Approximate values from a learned model for possibly hypothetical materials (not simulated directly)

At the ML-DFT (r2SCAN) level, K4Dy2PtO7 [Fmm2, no. 42] (remark: 4f levels left out) shows a predicted band gap of 2.25 eV.
At the ML-r²SCAN with hybrid band edges level, the Nd0.5Hf0.5O1.5N0.17/gallium nitride insulator-semiconductor interface (remark: a learned potential made the glass; this method failed a lab check; 4f levels left out) shows a conduction-band edge of the insulator above that of the semiconductor of 1.58 eV.